K$_{3}$Zn$_{3}$Se$_{4}$F$_{19}$ [P2$_{1}$/m]
functional: ML-r2SCAN+rVV10
electron effective mass m*: 7.2 m_0

C15H9BrCl2O [P-1]
functional: ML-r2SCAN+rVV10
electron effective mass m*: 5.9 m_0

SmWO$_{4}$ [P2/c]
functional: ML-r2SCAN meta-GGA
electron effective mass m*: 2.53 m_0

K2Li2Ta2RuC4O11 [P21/c]
functional: ML-r2SCAN+rVV10
electron effective mass m*: 5.2 m_0

CaAgTlF$_{6}$ [P4$_{2}$nm]
functional: ML-r2SCAN meta-GGA
electron effective mass m*: 0.67 m_0

Zr$_{5}$Ti$_{15}$Bi$_{3}$SbO$_{40}$ [C2/m]
functional: ML-r2SCAN+U
electron effective mass m*: 4.2 m_0

LaLu$_{3}$Ti$_{4}$O$_{14}$ [R32]
functional: ML-r2SCAN meta-GGA
electron effective mass m*: 2.72 m_0

CsTl$_{3}$Br$_{4}$ [Cmmm]
functional: ML-r2SCAN+rVV10
electron effective mass m*: 0.40 m_0

C24H12Br4O8S8 [C2/m]
functional: ML-r2SCAN+rVV10
electron effective mass m*: 3.1 m_0

InPa$_{3}$O$_{8}$ [C2]
functional: ML-r2SCAN+rVV10
electron effective mass m*: 9.7 m_0

cubic Ba$_{2}$YTaO$_{6}$
functional: ML-r2SCAN meta-GGA
electron effective mass m*: 0.67 m_0

CaZnAsPO$_{7}$ [P$\bar{1}$]
functional: ML-r2SCAN meta-GGA
electron effective mass m*: 0.51 m_0